Surrogate-model predictions for materials that may not exist (not simulated directly).

Calculations on the (100) surface of Co2Cu5Al (I4/mmm) with ML-RPBE yield a RPBE-calculated chlorine adsorption energy ΔE_Cl* of -1.14 eV.

Calculations on a (21-31)-oriented surface of CoPt2 (R-3m, no. 166) with ML-RPBE yield a RPBE-calculated hydrogen adsorption energy ΔE_H* of -0.30 eV.

With ML-RPBE, we obtain for the (010) surface of Li3Sn9As8Au12 (Cm) a RPBE-calculated oxygen adsorption energy ΔE_O* of 0.71 eV.

Calculations on a (110)-oriented surface of V3Cr3GaSi (P4_2/n, no. 86) with ML-RPBE yield a RPBE-calculated hydrogen adsorption energy ΔE_H* of -0.71 eV.